| Crystal | Functional | Remark | Work of separation [J/m²] |
|---|---|---|---|
| Ba(110)/B-terminated TiB₂(0001) interface | ML-r2SCAN+rVV10 | this method failed a lab check | 3.16 |
| V(110)/ZrN(110) interface | ML-r2SCAN+rVV10 | this method failed a lab check | 4.34 |
| CuZn(110)/PdCoO₂(011̄2) interface | ML-r2SCAN+rVV10 | this method failed a lab check | 1.99 |
| Pb(001) on BaWO4(001) (scheelite structure) | ML-r2SCAN+rVV10 | this method failed a lab check | 0.30 |
| Ni(111)/YOF(0001) interface | ML-r2SCAN+rVV10 | this method failed a lab check | 0.55 |
| Sn(100)/MoO₂(100) interface | ML-r2SCAN+rVV10 | this method failed a lab check | 0.85 |
| NiAl(110) on HfN(001) (rock salt structure) | ML-r2SCAN+rVV10 | this method failed a lab check | 2.70 |
| Tl(0001)/Mg-terminated MgB₂(0001) interface | ML-r2SCAN+rVV10 | this method failed a lab check | 1.26 |
| Au(111)/ThO₂(111) interface | ML-r2SCAN+rVV10 | this method failed a lab check | 0.76 |
| Ir(001)/TaB(111) interface | ML-r2SCAN+rVV10 | this method failed a lab check | 5.79 |
| CuZn(110)/corundum-structured In₂O₃(011̄2) interface | ML-r2SCAN+rVV10 | this method failed a lab check | 1.62 |
| Nb(110) on TiN(110) (rock salt structure) | ML-r2SCAN+rVV10 | this method failed a lab check | 3.90 |
| Bi(0001)/LaGaO₃(100) interface | ML-r2SCAN+rVV10 | this method failed a lab check | 0.41 |
| La(111)/SrHfO₃(001) interface | ML-r2SCAN+rVV10 | this method failed a lab check | 1.54 |
| Ru(0001)/YPO₄(100) interface | ML-r2SCAN+rVV10 | this method failed a lab check | 0.96 |
| Tl(0001)/VB(111) interface | ML-r2SCAN+rVV10 | this method failed a lab check | 1.64 |
| Sn(100)/C-terminated Ti₃AlC(111) interface | ML-r2SCAN+rVV10 | this method failed a lab check | 2.23 |
| K(110) on W5Si3(101) (W5Si3 structure) | ML-r2SCAN+rVV10 | this method failed a lab check | 1.23 |
| Mo(110)/WO₃(001) interface | ML-r2SCAN+rVV10 | this method failed a lab check | 1.89 |
| TiAl(101)/TiC(001) interface | ML-r2SCAN+rVV10 | this method failed a lab check | 3.03 |
| Fe(110)/Li-terminated LiAlO₂(101) interface | ML-r2SCAN+rVV10 | this method failed a lab check | 0.97 |
| Cu(001) on KBr(001) (rock salt structure) | ML-r2SCAN+rVV10 | this method failed a lab check | 0.43 |
| Pd(001)/B-terminated AlB₂(0001) interface | ML-r2SCAN+rVV10 | this method failed a lab check | 4.31 |
| CoAl(110) on MoB2(10−14) (rhombohedral MoB2 structure) | ML-r2SCAN+rVV10 | this method failed a lab check | 3.59 |
| Cu(001) on Pt2Si(100) (ThH2 structure) | ML-r2SCAN+rVV10 | this method failed a lab check | 3.22 |
| Be(0001)/Si₂N₂O(010) interface | ML-r2SCAN+rVV10 | this method failed a lab check | 1.93 |
| W(110)/C54-structured TiSi₂(001) interface | ML-r2SCAN+rVV10 | this method failed a lab check | 4.81 |
| Cu(001)/Li₃PO₄(010) interface | ML-r2SCAN+rVV10 | this method failed a lab check | 0.60 |
| Ga(010)/Ta₂C(0001) interface | ML-r2SCAN+rVV10 | this method failed a lab check | 3.71 |
| Pd(001)/Nb-terminated Nb₂AlC(0001) interface | ML-r2SCAN+rVV10 | this method failed a lab check | 5.69 |
| Sr(111)/VC(001) interface | ML-r2SCAN+rVV10 | this method failed a lab check | 1.63 |
| Ag(111) on B-ended ScB2(11−21) (aluminium diboride structure) | ML-r2SCAN+rVV10 | this method failed a lab check | 2.49 |